Neural-network predictions for known or invented materials (not first-principles results).

CaSb (P63/mmc) / ML-DFT (r2SCAN) / estimated E_g 0.00 eV
WSeCl9 (P-1, no. 2) / ML-r2SCAN+U+rVV10 / formation energy from the elements -0.75 eV per atom
ML tungsten diselenide/nickel(111) / ML-r2SCAN+rVV10 / unrelaxed W_sep 1.07 J m-2
V3MnAl3Ni2 (P21/m), Al and Mn on each other's sites, charge: 0 / ML-DFT (r2SCAN) / formation energy of a close antisite pair 0.18 eV